Predictions of a model fitted to DFT (not simulated directly):

Compound	Symmetry	System	Functional	Remark	Result
Ag4Li2Sb3	Pnma	-	ML-DFT (r2SCAN)	without LO-TO splitting	highest phonon wavenumber at q = 0 (without LO–TO splitting) 262 cm^-1
Bi3In5Ba2S14	P2_1	-	ML-DFT (r2SCAN)	-	m_h 3.0 m₀
Sn3Pd12Nb	P4/mmm	-	ML-DFT (r2SCAN)	-	estimated electronic band gap 0.0 eV
Zn6Au6Mg	P6/mmm	-	ML-DFT (r2SCAN)	-	plasma frequency 6.1 eV
vanadium in aluminum at 800 K	-	-	ML-DFT (r2SCAN)	-	GB segregation free energy -0.2 eV
BaLaZn3GaAu5	C2/m	-	ML-DFT (r2SCAN)	-	shear modulus 19 GPa
GdCo3Ni2	Amm2	-	ML-DFT (r2SCAN)	-	plasma frequency 3.5 eV
K5Cd2H6Au3F30	P213	-	ML-r2SCANh	-	ΔE_f -1.9 eV/atom
InAs(110)/YNiBi(110) interface, lattice match 2	-	-	ML-r2SCAN+rVV10	this method failed a lab check	work of separation per unit area 1.7 J m⁻²
a-SnGeZnOx (Sn:Ge:Zn = 72:15:13)	-	-	ML-r2SCAN+rVV10	a learned potential made the glass	Young's modulus 116 GPa
a-Hf-La-O-N (cation ratio Hf:La = 64:36, N/(N+O) = 0.39)	-	-	ML-r2SCAN+rVV10	a learned potential made the glass	density 8.4 g/cm3
Bi5Ga5Ni29(0001)	R-3m	-	ML-RPBE	-	RPBE adsorption energy of O 2.0 eV
Y2SnO2S3	Pnma	(011) surface	ML-r2SCAN+rVV10	-	ionization potential (IP) 5.7 eV
Cr2Se2S	P21/m	-	ML-DFT (r2SCAN)	-	average linear thermal expansivity at room temperature 11 ppm/°C
BaAc8Ga4	C2/m	-	ML-DFT (r2SCAN)	-	estimated electronic band gap 0.0 eV
Tl(0001)/monolayer ZrSe2 junction	-	-	ML-r2SCAN+rVV10	-	unrelaxed work of adhesion 0.6 J m⁻²
film of Pd5B2 on Si(111), with Te segregation	-	-	ML-DFT (r2SCAN)	-	interfacial energy per unit area (γ_int) 0.2 J m⁻²
Mg2RaAs2	P-3m1	at 300 K	ML-r2SCAN+rVV10	-	lattice thermal conductivity κ_l in the absence of isotopic disorder 6 W m-1 K-1
Zn2BeY6Si2B	P-1	-	ML-DFT (r2SCAN)	-	ΔE_f -0.5 eV/atom
a-B-Y-O-N (cation ratio B:Y = 53:47, N/(N+O) = 0.13)	-	-	ML-r2SCAN with HSE06's shift	a learned potential made the glass; this method failed a lab check	estimated Tauc gap 5.1 eV
NaBi3Ge5O18S(001)	P1	-	ML-DFT (r2SCAN)	-	γ_surf 0.6 J m⁻²
Zr2AlSi2	P4/mbm	-	ML-DFT (r2SCAN)	-	estimated electronic band gap 0.0 eV
NiCr	P4/mmm	-	ML-DFT (r2SCAN)	-	shear modulus 102 GPa
NiBa2Se	Cmcm	-	ML-hybrid DFT (HSE06)	-	estimated electronic band gap 0.0 eV
InTaO4(010) (wolframite type) with a Mo(110) overlayer	-	-	ML-r2SCAN+rVV10 with HSE06 band edges	-	n-type SBH 1.2 eV
Si2B(105)	I4_1/amd	-	ML-DFT (r2SCAN)	-	work function 4.7 eV
CaSiSb2S6	Cm	-	ML-DFT (r2SCAN)	-	ΔE_f -0.8 eV/atom
Ga5Cu6Dy	Cmmm	-	ML-DFT (r2SCAN)	4f levels left out	estimated electronic band gap 0.0 eV
HgBa2O2Cl2	Pmm2	-	ML-DFT (r2SCAN)	-	static ε_r 10
junction between In0.25Ga0.75As0.375P0.625 and Al0.5Ga0.5As0.0625P0.9375 grown on GaAs(001)	-	-	ML-HSE06 + spin-orbit coupling	this method failed a lab check	valence-band offset (In0.25Ga0.75As0.375P0.625 minus Al0.5Ga0.5As0.0625P0.9375) 0.3 eV
Ru2Mg3O7	Cmc2_1	point defect O_i, in the growth that favours it most	ML-r2SCAN with HSE06 band edges	further charges may be stable	formation energy with the Fermi level at midgap 2.5 eV
KTaO3(110) covered by tetragonal YSi2(001)	-	-	ML-r2SCAN+rVV10 with HSE06 band edges	this method failed a lab check	n-type SBH -0.2 eV